Estimated by a model fitted to DFT

{"formula": "cubic Sc2O3", "sg": "Ia-3", "case": "F on O's site next to interstitial K", "xc": "surrogate HSE06 hybrid DFT", "binding energy (positive if they attract) (F_O(-1) + K_i(-1) → F_O–K_i(-2)) [eV]": 0.54}